Estimates, from a fitted model

For each compound: ML-estimated band gap [eV]; ML-estimated high-frequency dielectric constant; ML-estimated thermal conductivity [W/m·K]; ML-estimated volume per atom [Å³]; ML-estimated formation enthalpy [eV/at.]
AuS = 1.1, 10.5, 4.1, 21, -0.04
Bi0.71Y0.29VO4 = 2.6, 5.2, 1.6, 13.6, -2.29
Ca2Pb0.96Sr0.04O2F2 = 4.4, 3.55, 2.0, 15.5, -3.06
SrAu(IO₃)₅ = 2.5, 4.01, 1.2, 16.0, -0.62
KAgTiSe₃ = 0.76, 8.5, 0.50, 25, -1.02
Ba0.64Sr1.36CuWO6 = 2.4, 4.74, 2.2, 12.8, -2.53
ZnSi₀.₃₅Sn₀.₆₅Cu₂S₄ = 1.8, 6.7, 2.4, 19.3, -0.62
AsSiPt = 0.78, 23.1, 11, 16.8, -0.52
K₃NaMo₀.₇W₁.₃O₈ = 4.6, 2.79, 1.6, 16.8, -2.28
Cd₃SbAs = 0.05, 18.0, 1.1, 27, -0.11
NiSb₂P₂O₁₁ = 3.6, 3.07, 6.1, 12.0, -1.94
Tb₃B(SO)₃ = 2.6, 5.3, 2.4, 16.6, -2.88
Cs₃AsSe₃ = 2.4, 4.00, 0.52, 39, -1.10
Cs₂ZnSb₂S₅ = 2.4, 5.1, 0.68, 30, -0.85
Na4Ge7S16 = 2.8, 4.80, 1.9, 23, -0.72
Ca₃Zn₀.₉Pd₀.₁Se₂Cl₄ = 3.1, 3.67, 1.3, 25, -2.21
SrNb₂O₃(PO₄)₂ = 3.5, 3.67, 2.1, 13.4, -2.85
Na₂Si₂Se₅ (Pna2₁, no. 33) = 3.0, 4.54, 1.1, 26, -0.89
Ga₀.₉In₀.₁As₀.₁₁₃Sb₀.₈₈₇ = 0.61, 14.4, 6.1, 28, -0.21
V₃P(PbO₄)₃ = 2.6, 4.61, 1.2, 13.9, -2.16
K₄SnTe₄ (P2₁2₁2₁, no. 19) = 1.7, 4.50, 0.66, 41, -0.97
HIn(IO₃)₄ = 4.1, 4.03, 1.1, 14.6, -0.58
Si3N3As = 3.5, 5.2, 24, 12.8, -0.93
Nd₄S₃O₄ (Amm2, no. 38) = 2.6, 5.8, 3.2, 18.6, -3.11